Machine-learning estimates, not calculations

ML-estimated r²SCAN+rVV10 run on Al-terminated AlB2 (0001) (aluminium diboride type)/NiAl (110) interface (remark: this method has passed no lab check, and failed one on pairs that react) finished: work of separation = 2.87 J/m²
ML-estimated r²SCAN+rVV10 run on LaInO3 (001) (orthorhombic perovskite type)/Cu (111) interface (remark: this method failed a lab check: a work of adhesion's change between two substrates) finished: work of separation = 1.34 J/m²
ML-estimated r²SCAN+rVV10 run on Si-terminated W5Si3 (110) (W5Si3 type)/Nb (110) interface (remark: this method has passed no lab check, and failed one on pairs that react) finished: work of separation = 4.18 J/m²
ML-estimated r²SCAN+rVV10 run on Cu3Au(111) on B-ended MoB2(0001) (rhombohedral MoB2 structure) (remark: this method has passed no lab check, and failed one on pairs that react) finished: work of separation = 2.92 J/m²
ML-estimated r²SCAN+rVV10 run on MgGeN2 (010) deposited on AlGaN2 (100) [wurtzite (11-20)] finished: work of separation = 4.64 J/m²
ML-estimated r²SCAN+rVV10 run on AlP (110) deposited on AgCl (110) finished: work of separation = 1.48 J/m²
ML-estimated r²SCAN+rVV10 run on Ir3Ge7 (110) deposited on TaRu (101) finished: work of separation = 3.53 J/m²
ML-estimated r²SCAN+rVV10 run on SrHfO3 (010) deposited on Cu2ZnSnSe4 (100) finished: work of separation = 0.51 J/m²